crystal; space group; system; functional; remark; result
LaCuO2; P63/mmc; -; ML-DFT (r2SCAN); -; high-frequency dielectric constant ε∞ 4.6
Sr₂Cu₂TeSe₃O₄; P1, No. 1; -; ML-DFT (r2SCAN); -; E_f -1.4 eV per atom
UTaO₄; P2₁/c, No. 14; -; ML-DFT (r2SCAN); -; estimated bandgap 0.1 eV
R-3c In5Cl9(10-11) on P63/mmc WSe2(0001); -; -; ML-r2SCAN+rVV10 with HSE06 band edges; -; VBO (In₅Cl₉ − WSe₂) -2.0 eV
RuNi; Pm-3m; -; ML-r2SCAN, quasi-harmonic to first order; -; direction-averaged linear expansion coefficient αL(300 K) computed with the r2SCAN functional 9 ×10⁻⁶ K⁻¹
Os(0001)/monolayer Bi₂Te₃ contact; -; -; ML-r2SCAN+rVV10; -; work of separation without relaxation 1.9 J m-2
Nb₁₆Sn₅C₁₂; P6₃/mmc, No. 194; -; ML-r2SCAN+rVV10; -; E_f -0.6 eV per atom
Sc2O2Se; I4/mmm; Se vacancy; an ML model of the study of a defect (r2SCAN, against HSE06's band edges); further charges may be stable; defect formation energy at mid-gap under the most favorable growth conditions -0.4 eV
a-Al₀.₆₃Si₀.₃₇O₀.₅₁₈N₀.₇₇₈; -; -; ML-r2SCAN+rVV10; a learned potential made the glass; gravimetric density 3.1 g/cc
In₀.₆₈₇₅Ga₀.₃₁₂₅As/AlAs₀.₅Sb₀.₅ heterojunction, strained to InAs (001); -; -; ML-HSE06 + spin-orbit coupling; this method failed a lab check; VBO (In₀.₆₈₇₅Ga₀.₃₁₂₅As − AlAs₀.₅Sb₀.₅) 0.1 eV
CuZn(110) on NiSi(111) (MnP structure); -; -; ML-r2SCAN+rVV10; this method failed a lab check; work of interfacial separation per unit area 2.8 J m-2
Ni₄Sb₃Te₂; P6̄m2, No. 187; -; ML-r2SCAN+rVV10; -; bulk elastic modulus 67 GPa